Estimated by a model fitted to DFT

Compound & Theory & Remark & Ideal work of separation [J/m^2] \\
\hline
monoclinic ZrTe$_3$ (001)/cubic ErAs (100) & surrogate r2SCAN+rVV10 & - & 0.6 \\
Hf (0001) bonded to Ga$_2$O$_3$ (11$\bar{2}$0) (corundum type) & surrogate r2SCAN+rVV10 & this method failed a lab check: a work of adhesion's change between two substrates & 4 \\
cubic Ag (110)/trigonal CaZn$_2$P$_2$ (0001) & surrogate r2SCAN+rVV10 & this method failed a lab check: work of separation & 1.2 \\
cubic YH$_2$ (111)/cubic PbSe (100) & surrogate r2SCAN+rVV10 & this method failed a lab check: work of separation & 1.1 \\
I4/mmm VNi3(112) on P4/nmm InBi(102) & surrogate r2SCAN+rVV10 & - & 2.3 \\
Cmcm HfTe5(010) on P4/mmm K2PdCl4(100) & surrogate r2SCAN+rVV10 & this method failed a lab check: work of separation & 0.2 \\
tetragonal NbGa$_3$ (001)/cubic C (100) & surrogate r2SCAN+rVV10 & this method failed a lab check: work of separation & 4.9 \\
Fm-3m Pb(111) on Pm-3m NbIr3(100) & surrogate r2SCAN+rVV10 & - & 3.2 \\
cubic HgPo (100)/cubic Lu$_2$O$_3$ (100) & surrogate r2SCAN+rVV10 & this method failed a lab check: work of separation & 0.9 \\
Pm-3m RuAl(100) on F-43m ZrCoBi(100) & surrogate r2SCAN+rVV10 & this method failed a lab check: work of separation & 3.9 \\
Pnma MoGe2(100) on R-3m KPrS2(10-14) & surrogate r2SCAN+rVV10 & this method failed a lab check: work of separation & 0.8 \\
cubic Nb (110)/hexagonal NdGa$_2$ (0001) & surrogate r2SCAN+rVV10 & - & 3.3 \\